Crystal & Theory & Remark & E_form [eV/atom] \\
\hline
amorphous Co23N22H29Si26 (ρ = 2.616 g/cm³) & ML-r²SCAN+rVV10 & a learned potential made the glass & -0.3 \\
amorphous Si60Hf40 oxynitride with 37% N & ML-r²SCAN+rVV10 & a learned potential made the glass & -2.5 \\
amorphous C83N17 (ρ = 2.427 g/cm³) & ML-r²SCAN+rVV10 & a learned potential made the glass & 0.3 \\
amorphous Si0.91Ca0.09O1.036N0.583 & ML-r²SCAN+rVV10 & a learned potential made the glass & -2.2 \\
amorphous Ge29Sb18Sn39Se14 & ML-r²SCAN+rVV10 & a learned potential made the glass & 0.1 \\
amorphous Sr72Y16La12 oxide & ML-r²SCAN+rVV10 & a learned potential made the glass & -3.1 \\
amorphous 51.1TeO2–37.8HfO2–11.1Ta2O5 (mol%) & ML-r²SCAN+rVV10 & a learned potential made the glass & -2.4 \\
amorphous Ag58Te24S18 & ML-r²SCAN+rVV10 & a learned potential made the glass & 0.0 \\